Values estimated by a neural network for materials that may not exist (not first-principles results).

1. Li2Te (P2_1/m, No. 11): ML-r2SCAN+rVV10, without spin-orbit coupling, over all directions mean electron mass 0.43 electron masses
2. Ge20Sb15S65 glass (at.%): ML-r2SCAN+D3 (remark: a learned potential made the glass) estimated gap without tail states 2.28 eV
3. FeSb3(PO4)6 (R3): ML-r²SCAN static permittivity 7.1
4. F-43m BN(100)/I-42d CuInSe2(110): ML-r2SCAN+rVV10 with HSE06 band edges valence offset (film less substrate) -1.33 eV